Surrogate-model predictions

NbB (001) [Cmcm] grown on MgF2 (110) [P4_2/mnm]; ML-r2SCAN+rVV10 (remark: this method failed a lab check: work of separation); work of separation per unit area 0.76 J/m²
P-6m2 NbN(10-11) on Pnma Pt3Ge2(001); ML-r2SCAN+rVV10; work of separation per unit area 3.08 J/m²
rock salt-type LiF (001) covered by Ta (110); ML-r2SCAN+rVV10 (remark: this method failed a lab check: a work of adhesion's change between two substrates); interface separation energy 0.38 J/m²
CsICl2 (01-12) [R-3m] grown on BaTiO3 (110) [P4mm]; ML-r2SCAN+rVV10; work of separation per unit area 0.5 J/m²
P3121 IrGe4(10-10) on Pnnm RuSb2(010); ML-r2SCAN+rVV10 (remark: this method failed a lab check: work of separation); work of separation per unit area 1.68 J/m²
I4/mcm Zr2Si(211) on P-6m2 ZrTe(10-10); ML-r2SCAN+rVV10; work of separation per unit area 1.48 J/m²
YPt3 (100) [Pm-3m] grown on LaAsTe (001) [Pnma]; ML-r2SCAN+rVV10 (remark: this method failed a lab check: work of separation); work of separation per unit area 2.48 J/m²
Th (100) [Fm-3m] grown on CuTe (001) [Pmmn]; ML-r2SCAN+rVV10; work of separation per unit area 1.86 J/m²
Nb3Ge (100) [Pm-3n] grown on MoP (10-10) [P-6m2]; ML-r2SCAN+rVV10; work of separation per unit area 3.6 J/m²
NdTe (100) [Fm-3m] grown on Ga2O3 (0001) [R-3c]; ML-r2SCAN+rVV10 (remark: this method failed a lab check: work of separation); work of separation per unit area 1.62 J/m²
Sr-terminated cubic perovskite-type SrVO3 (001) covered by Pd (001); ML-r2SCAN+rVV10 (remark: this method has passed no lab check, and failed one on pairs that react); interface separation energy 1.46 J/m²
I41/amd WB(112) on Pnnm PtGe2(110); ML-r2SCAN+rVV10; work of separation per unit area 2.19 J/m²
TaB2 (0001) [P6/mmm] grown on Pt6Si5 (001) [P2_1/m]; ML-r2SCAN+rVV10; work of separation per unit area 4.59 J/m²
MgB2 (10-11) [P6/mmm] grown on BeO (11-20) [P6_3mc]; ML-r2SCAN+rVV10 (remark: this method failed a lab check: work of separation); work of separation per unit area 0.64 J/m²
Tm (0001) [P6_3/mmc] grown on Pt2B (10-10) [P6_3/mmc]; ML-r2SCAN+rVV10; work of separation per unit area 4.62 J/m²
Ag (111) [Fm-3m] grown on HfS2 (0001) [P-3m1]; ML-r2SCAN+rVV10 (remark: this method failed a lab check: work of separation); work of separation per unit area 0.66 J/m²